{"formula": "Lu3 O6 Tl1", "sg": "R-3", "xc": "ML-DFT-r2SCAN", "isotopically pure average lattice thermal conductivity at room temperature (r2SCAN, BTE) [W/m·K]": 7}
{"formula": "Mg2 Mn1 O4", "sg": "I4_1/amd", "xc": "ML-DFT-r2SCAN", "isotopically pure average lattice thermal conductivity at room temperature (r2SCAN, BTE) [W/m·K]": 24}
{"formula": "C16H14INO", "sg": "P21", "xc": "ML-r2SCAN+rVV10", "isotopically pure average lattice thermal conductivity at room temperature (r2SCAN, BTE) [W/m·K]": 1.3}
{"formula": "Mg1 Se4 Tl2 U1", "sg": "P2/m", "xc": "ML-r2SCAN+rVV10", "isotopically pure average lattice thermal conductivity at room temperature (r2SCAN, BTE) [W/m·K]": 0.9}
{"formula": "I8 K1 Mg3", "sg": "Cmc2_1", "case": "at 300 K", "xc": "ML-r2SCAN+rVV10", "isotope-pure lattice thermal conductivity (LTC) [W/m·K]": 0.4}
{"formula": "RbAlSi7P2", "sg": "P21/m", "case": "temperature: 300", "xc": "ML-DFT-r2SCAN", "isotopically pure average lattice thermal conductivity at room temperature (r2SCAN, BTE) [W/m·K]": 11}
{"formula": "Br1 O4 Sc3", "sg": "Cmcm", "case": "at 300 K", "xc": "ML-DFT-r2SCAN", "isotope-pure lattice thermal conductivity (LTC) [W/m·K]": 7}
{"formula": "Hg1 N4 Sn2 Sr1", "sg": "P-31c", "xc": "ML-r2SCAN+rVV10", "isotopically pure average lattice thermal conductivity at room temperature (r2SCAN, BTE) [W/m·K]": 9}
{"formula": "manganese carbodiimide", "sg": "R-3m", "xc": "ML-DFT-r2SCAN", "isotopically pure average lattice thermal conductivity at room temperature (r2SCAN, BTE) [W/m·K]": 9}
{"formula": "Ca2 Cs2 Np1 S6", "sg": "C2/m", "xc": "ML-r2SCAN+rVV10", "isotopically pure average lattice thermal conductivity at room temperature (r2SCAN, BTE) [W/m·K]": 1.8}
{"formula": "Br4 Cl2 O15", "sg": "Pc", "case": "at 300 K", "xc": "ML-r2SCAN+rVV10", "isotope-pure lattice thermal conductivity (LTC) [W/m·K]": 0.7}
{"formula": "O32 Pt1 Ti15", "sg": "P1", "case": "at 300 K", "xc": "ML-DFT-r2SCAN", "isotope-pure lattice thermal conductivity (LTC) [W/m·K]": 4}
{"formula": "Cd1 Ga2 O2 S2", "sg": "P2_1", "case": "temperature: 300", "xc": "ML-DFT-r2SCAN", "isotopically pure average lattice thermal conductivity at room temperature (r2SCAN, BTE) [W/m·K]": 5}
{"formula": "Mn1 O4 Sn1 Zn1", "sg": "P4_122", "xc": "ML-DFT-r2SCAN", "isotopically pure average lattice thermal conductivity at room temperature (r2SCAN, BTE) [W/m·K]": 8}
{"formula": "Fr1 Mn1 S4", "sg": "C2/m", "case": "at 300 K", "xc": "ML-r2SCAN+rVV10", "isotope-pure lattice thermal conductivity (LTC) [W/m·K]": 1.8}
{"formula": "Bi2PdO5", "sg": "Cmc21", "xc": "ML-DFT-r2SCAN", "isotopically pure average lattice thermal conductivity at room temperature (r2SCAN, BTE) [W/m·K]": 2.2}
{"formula": "Ba2 O12 Pt1 Sr2 Ti3", "sg": "P-43m", "case": "at 300 K", "xc": "ML-r2SCAN+U", "isotope-pure lattice thermal conductivity (LTC) [W/m·K]": 4}
{"formula": "BaTiF6", "sg": "P-31c", "case": "at 300 K", "xc": "ML-r2SCAN+U", "isotope-pure lattice thermal conductivity (LTC) [W/m·K]": 1.1}
{"formula": "Al1 Cd1 P1 S1", "sg": "R3m", "case": "at 300 K", "xc": "ML-DFT-r2SCAN", "isotope-pure lattice thermal conductivity (LTC) [W/m·K]": 19}
{"formula": "TiTa(PO4)3", "sg": "P63mc", "case": "at 300 K", "xc": "ML-DFT-r2SCAN", "isotope-pure lattice thermal conductivity (LTC) [W/m·K]": 1.4}
{"formula": "C3 Sr2", "sg": "Fdd2", "case": "at 300 K", "xc": "ML-DFT-r2SCAN", "isotope-pure lattice thermal conductivity (LTC) [W/m·K]": 4}
{"formula": "F7 Ge1 Lu1", "sg": "P2_1", "case": "at 300 K", "xc": "ML-DFT-r2SCAN", "isotope-pure lattice thermal conductivity (LTC) [W/m·K]": 2.1}
{"formula": "PdCaCu2F8", "sg": "I-4", "case": "at 300 K", "xc": "ML-DFT-r2SCAN", "isotope-pure lattice thermal conductivity (LTC) [W/m·K]": 1.9}
{"formula": "CaMoO4", "sg": "I41/a", "case": "at 300 K", "xc": "ML-DFT-r2SCAN", "isotope-pure lattice thermal conductivity (LTC) [W/m·K]": 4}
{"formula": "Gd2 O6 Te1", "sg": "P2_12_12_1", "case": "at 300 K", "xc": "ML-DFT-r2SCAN", "isotope-pure lattice thermal conductivity (LTC) [W/m·K]": 4}
{"formula": "KTlMgSnO4", "sg": "R3c", "case": "at 300 K", "xc": "ML-DFT-r2SCAN", "isotope-pure lattice thermal conductivity (LTC) [W/m·K]": 1.8}
{"formula": "RaCu(PO4)F", "sg": "P212121", "case": "at 300 K", "xc": "ML-DFT-r2SCAN", "isotope-pure lattice thermal conductivity (LTC) [W/m·K]": 1.5}
{"formula": "Co1 O7 P2 Zn1", "sg": "P2_1/c", "case": "at 300 K", "xc": "ML-r2SCAN+U", "isotope-pure lattice thermal conductivity (LTC) [W/m·K]": 3.1}
{"formula": "Hg1 Mg1 Se4 Zn2", "sg": "I-42m", "case": "at 300 K", "xc": "ML-r2SCAN+rVV10", "isotope-pure lattice thermal conductivity (LTC) [W/m·K]": 2.4}
{"formula": "Mn1 O6 Te1 Zn1", "sg": "P312", "case": "at 300 K", "xc": "ML-r2SCAN+U", "isotope-pure lattice thermal conductivity (LTC) [W/m·K]": 9}
{"formula": "Ge4 Hf3 Ni4 Ti1", "sg": "P-43m", "case": "at 300 K", "xc": "ML-DFT-r2SCAN", "isotope-pure lattice thermal conductivity (LTC) [W/m·K]": 15}
{"formula": "cerium(IV) silicate", "sg": "I4_1/amd", "case": "at 300 K", "xc": "ML-DFT-r2SCAN", "isotope-pure lattice thermal conductivity (LTC) [W/m·K]": 12}